Estimates for ideal, clean interfaces

[ML-predicted r²SCAN+rVV10] Co2FeAl(111) (Fm-3m)/TaRu(101) (P4/mmm) stack: separation work = 4.49 J/m²
[ML-predicted r²SCAN+rVV10] Zr5Al3C(10-10) (P6_3/mcm)/Ru5Si3(110) (Pbam) stack: separation work = 4.05 J/m²
[ML-predicted r²SCAN+rVV10] SnTe(100) (Fm-3m)/CaBr2(010) (Pnnm) stack: separation work = 0.32 J/m²
[ML-predicted r²SCAN+rVV10] Fe3Al(100) (Fm-3m)/Fe(100) (Im-3m) stack: separation work = 6.46 J/m²